Estimates, from a fitted model

# ML-estimated band gap E_g [eV]; ML-estimated enthalpy of formation [eV/atom]; ML-estimated incompressibility [GPa]
Yb4Se3O4 is 1.60 -2.78 101
Li2HgGeSe4 is 1.72 -0.73 39.0
Ca2La6Ti6SnO21 is 2.11 -3.47 151
RbYTe1.9W0.1O6 is 3.60 -2.08 36.0
SrZr0.9Si0.1O3 is 5.51 -3.65 157
K2Cd2ReBr10 is 2.49 -1.13 15.1
Cs2I4Pb is 2.57 -1.26 9.3
Ba2Ti0.2Sn0.8S4 is 2.19 -1.74 35.8
Cd0.94Zn0.06Se is 1.76 -0.73 53
Rb3OBr is 2.50 -1.52 19.1
K2BaNb2O7 is 3.36 -2.89 90
Li3WClO4 is 5.19 -2.32 40.5
Zn0.27Cd0.73Se is 1.87 -0.75 55
Mg2Zn4TeO8 is 3.73 -2.02 103
BaCu2Ge0.97Si0.03Se4 (P3_121, no. 152) is 1.94 -0.84 52
La3AlSi0.03Ge0.47S7 is 2.80 -2.00 63
Y2Sn(AsSe3)2 is 1.09 -1.06 39.0
Ge2NiO5 is 3.75 -1.80 173
Eu0.98Ba0.02Te is 2.14 -1.96 39.6
Ti2OBr2 is 1.29 -1.93 32.8
InSe0.98S0.02 (R3m) is 1.33 -0.61 31.5
LiNb0.73Ta0.27O3 is 3.90 -2.83 124
As2S1.73Se1.27 is 2.08 -0.17 15.0
Na0.5Ge0.98Sb0.02Pb1.75S4 is 2.07 -0.59 32.3
Li2Sn3ZnS8 is 2.11 -0.82 52
Pb0.95Mn0.05Se is 0.30 -0.50 51
Cs0.3K0.7AgCl2 is 3.90 -1.45 23.7
V0.96Mn0.04O2 is 0.75 -2.48 180
copper(I) tetrathiomolybdate is 1.72 -0.50 24.7
Li2SiSe3 is 3.17 -1.03 33.3
NdSCl is 2.90 -2.54 67
NdYAl2O6 is 6.54 -3.72 191